Machine-learned estimates follow: all values approximate what the named method would give, and none is a calculation or measurement. Some random noise has been added.

Note on Cd(0001) deposited over 13.7 atoms of Mn per square nanometre on B-ended HfB2(0001) (aluminium diboride structure) (remark: not checked against measurements): relaxed work of separation with surrogate r2SCAN is about 2.52 J/m2.
The surrogate r2SCAN+rVV10 film-substrate work of separation (including relaxation, with the impurity remaining on the surface where it is more stable) for Al(111)/MoSi2(101) (molybdenum disilicide structure) with an amount of H equivalent to 0.50 ML between film and substrate (remark: this method has passed no lab check, and failed one on pairs that react) is 1.58 J/m2.
Question: For Cu(111) on bixbyite-type Y2O3(110) with a sheet density of 3.8e14 C atoms per cm² where the two meet (remark: this method failed a lab check: a work of adhesion's change between two substrates), what is the film-substrate work of separation (including relaxation, with the impurity remaining on the surface where it is more stable) in surrogate r2SCAN+rVV10? Answer: 1.34 J/m2.
The surrogate r2SCAN+rVV10 functional places the work of adhesion (energy per area to part the interface into relaxed surfaces, leaving the impurity where the energy is lower) for the Cd(0001)/Al2O3(100) (β-gallia structure) interface with 1.1e15 atoms/cm² of C (remark: this method failed a lab check: a work of adhesion's change between two substrates) at about 0.2 J/m².
Checked the surrogate r2SCAN+rVV10 relaxed separation work for Cu(001) deposited over 8.2 atoms of N per square nanometre on ζ-Fe2N-type Mo2C(111) (remark: this method has passed no lab check, and failed one on pairs that react) and got 2.2 J/m2.
Surrogate r2SCAN+rVV10 film-substrate work of separation (including relaxation, with the impurity remaining on the surface where it is more stable) for Li(110) deposited over 13.7 atoms/nm² of Cl on TaN-ended ε-Fe2N-type Ta2N(-12-11) (remark: this method has passed no lab check, and failed one on pairs that react): 0.4 J/m².
Going by surrogate r2SCAN, the impurity-modified work of separation for a film of Sb(0001) on NiGe(011) (MnP structure) with 1.2e15 H atoms per square centimetre at the interface (remark: not checked against measurements) should be 0.12 J/m2.
According to surrogate r2SCAN, the relaxed work of separation (impurity left on the energetically preferred surface) for X2 oxyorthosilicate-type Y2SiO5(-111) coated with Pd(001), with 13.2 Mn atoms per square nanometre at the boundary (remark: not checked against measurements) equals 1.86 J/m2.
Next is Sr(001) on SnO(001) (litharge structure) with 2.6e14 atoms/cm² of S where the two meet (remark: this method failed a lab check: a work of adhesion's change between two substrates), where surrogate r2SCAN+rVV10 puts the work of adhesion (energy per area to part the interface into relaxed surfaces, leaving the impurity where the energy is lower) at about 0.4 J/m2.
The relaxed separation work that surrogate r2SCAN+rVV10 assigns to an interface holding an amount of O equivalent to 0.44 ML between NiAl(110) and NiSi2(110) (fluorite structure) (remark: this method has passed no lab check, and failed one on pairs that react) is about 1.1 J/m2.
Using surrogate r2SCAN, we find that the interfacial work of separation (both surfaces relaxed, impurity retained by the one that binds it more strongly) for Cd(0001) on Al2O3(100) (β-gallia structure) with 6.1e14 N atoms per square centimetre trapped beneath the film (remark: not checked against measurements) is about 0.19 J/m².
Property: relaxed interfacial work of separation; system: In(101) on Hf-ended HfB2(0001) (aluminium diboride structure) with C at an areal density of 9.2 nm^-2 between them (remark: this method has passed no lab check, and failed one on pairs that react); surrogate r2SCAN+rVV10 value: about 2.1 J/m².
Method: surrogate r2SCAN; property: relaxed separation energy per unit area; structure: Au(001) on VB(111) (CrB structure) with 1.9 atoms/nm² of S between them (remark: not checked against measurements); value: about 1.72 J/m².
Question: For an overlayer of Tl(0001) on Ti-ended 211 MAX-type Ti2AlN(0001) with 11.1 Cl atoms per square nanometre at the buried interface (remark: not checked against measurements), what is the work of separation in surrogate r2SCAN? Answer: about 0.0 J/m2.
In this work, the relaxed work of separation (cost per unit area of detaching the film, with the impurity on the more favourable face) for the Mg(0001)/CaF2(111) (fluorite structure) boundary decorated with an amount of B equivalent to 1.15 ML (remark: not checked against measurements) at the surrogate r2SCAN level is 0.48 J/m².
What does surrogate r2SCAN+rVV10 give for the film-substrate work of separation (including relaxation, with the impurity remaining on the surface where it is more stable) of the TiN(001)/TaN-ended ε-Fe2N-type Ta2N(11-21) boundary decorated with Ti at a coverage of 1/4 ML (remark: this method has passed no lab check, and failed one on pairs that react)? 2.3 J/m2.
Based on surrogate r2SCAN, the impurity-modified work of separation for Mg(0001) deposited over Cl at a dose of 4.6e14 cm^-2 on baddeleyite-type HfO2(-111) (remark: not checked against measurements) is estimated at 0.6 J/m².
